Compound	Space group	System	Theory	Remark	Result
BiGa12La24As9Se4	Cm, no. 8	-	ML-r2SCAN+rVV10	-	G-modulus 36.7 GPa
Rb2In2As2S	P3112	(11-21) surface	ML-r2SCAN+rVV10	-	ionization potential 4.01 eV
IrCo2ScB (1 1 0) surface	P4/mmm, no. 123	-	ML-DFT (r2SCAN)	-	surface energy 2.33 J/m²
amorphous SiO2/HfO2 stack with an oxide layer whose cations are 50% barium and 50% tantalum	-	-	ML-DFT (r2SCAN)	a learned potential made the glass; this method failed a lab check; the HfO2 is largely crystalline	ΔVt -0.784 V
Os(0001)–single-layer GaS interface	-	-	ML-r2SCAN+rVV10 with HSE06 band edges	this method failed a lab check	n-type Schottky barrier 0.78 eV
Ir8YSr3 (01-12) surface	R3m, no. 160	-	ML-r2SCAN+rVV10	-	surface energy 1.86 J/m²
amorphous Si29.3Sr6O64.7	-	-	ML-r2SCAN with HSE06's shift	a learned potential made the glass; this method failed a lab check	predicted optical band gap (Tauc) 6.70 eV
Al0.1875Ga0.8125As0.0625P0.9375/GaP interface on a (001) GaP substrate	-	-	ML-HSE06 with spin–orbit coupling	this method failed a lab check	conduction band step from Al0.1875Ga0.8125As0.0625P0.9375 to GaP 0.10 eV
Nb3Ni	Fm-3m	(111) surface	ML-DFT (r2SCAN)	-	surface energy 2.40 J/m²
ZrAlSi6Ni6	C2/m	-	ML-DFT (PBEsol)	-	E_form -0.64 eV atom⁻¹
CuBaAs2O7	P2_1/c, no. 14	-	ML-r2SCANh	-	ε_∞ 3.08
TiNb2Sn2	P63/mmc	-	ML-DFT (r2SCAN)	-	plasma energy ħω_p 2.33 eV
Sn10NiPr10La4Se	P-6m2, no. 187	-	ML-r2SCAN+rVV10, quasi-harmonic to first order	-	average linear CTE at 300 K (r2SCAN) 11.0 ppm/°C
Fd-3m LaRh2(100) on P21/c La2SiO5(10-1)	-	-	ML-r2SCAN+rVV10 with HSE06 band edges	this method failed a lab check	n-type Schottky barrier 2.17 eV
amorphous iron-gallium-zirconium-boron (62 at.% Fe, 15 at.% Ga, 9 at.% Zr and 14 at.% B)	-	-	ML-DFT (r2SCAN)	a learned potential made the glass	energy of formation -0.03 eV atom⁻¹
IrNi10Sc4Mg (1 0 1) surface	P1, no. 1	-	ML-DFT (r2SCAN)	-	work function 3.67 eV
AlGaN2(000-1)–TiC interface	-	-	ML-r2SCAN with HSE06 band edges	this method failed a lab check	n-type Schottky barrier 0.88 eV
RuIn2	Cmcm, no. 63	-	ML-DFT (r2SCAN)	-	bulk elastic modulus 121 GPa
PaAlPb2S6	R3, no. 146	-	ML-hybrid DFT (HSE06)	-	predicted E_g 2.36 eV
InGaN2	Pna21	In vacancy	ML-r2SCAN with HSE06 band edges	further charges may be stable	(0/−1) charge transition level above the VBM 1.33 eV
Pm-3m TlBr(100) on Fd-3m CoAl2O4(111)	-	-	ML-r2SCAN+rVV10 with HSE06 band edges	-	valence band step from CoAl2O4 to TlBr 0.65 eV
CuNi2Y6 (1 3 0) surface	Immm, no. 71	-	ML-DFT (r2SCAN)	-	work function 3.10 eV
Pb6Hg3Co2Li	Pmma, no. 51	-	ML-DFT (r2SCAN)	-	G-modulus 13.1 GPa
amorphous scandium-tellurium-selenium (8 at.% Sc, 32 at.% Te and 60 at.% Se)	-	-	ML-r2SCAN+rVV10	a learned potential made the glass	energy of formation -0.10 eV atom⁻¹